Machine-learning estimates, not calculations

wolframite-type MgWO4 (−111)–Sr (111) interface
functional: estimated r2SCAN+rVV10
remark: this method failed a lab check: a work of adhesion's change between two substrates
work of separation: 1.32 J/m²

rhombohedral PtTe (0001)/β-WP2 (010)
functional: estimated r2SCAN+rVV10
work of separation: 0.52 J/m²

PbFCl-type BaHCl (001)/β-PbF2 (111)
functional: estimated r2SCAN+rVV10
work of separation: 0.35 J/m²

cubic VN (100)/orthorhombic CuTe (001)
functional: estimated r2SCAN+rVV10
work of separation: 0.62 J/m²

Pm-3n Nb3Sn(110) on P21/m ZrSe3(001)
functional: estimated r2SCAN+rVV10
remark: this method failed a lab check: work of separation
work of separation: 2.36 J/m²

CsCl-type NdZn (110)/orthorhombic Na2PtO2 (010)
functional: estimated r2SCAN+rVV10
remark: this method failed a lab check: work of separation
work of separation: 1.49 J/m²

orthorhombic PtGe2 (010)/rhombohedral RbTbS2 (0001)
functional: estimated r2SCAN+rVV10
remark: this method failed a lab check: work of separation
work of separation: 0.29 J/m²

cubic BaNbO3 (110)/cubic LaMg (100)
functional: estimated r2SCAN+rVV10
work of separation: 1.66 J/m²

orthorhombic perovskite-type SrSnO3 (001)–Ir (001) interface
functional: estimated r2SCAN+rVV10
remark: this method failed a lab check: a work of adhesion's change between two substrates
work of separation: 2.55 J/m²

hexagonal Y5Ge3 (0001)/trigonal CaMg2Sb2 (0001)
functional: estimated r2SCAN+rVV10
remark: this method failed a lab check: work of separation
work of separation: 2.03 J/m²

cubic Mo3Si (110)/orthorhombic CrB (010)
functional: estimated r2SCAN+rVV10
work of separation: 5.57 J/m²

P63/mmc Ti2AlC(0001) on Fm-3m LaMg3(110)
functional: estimated r2SCAN+rVV10
work of separation: 2.73 J/m²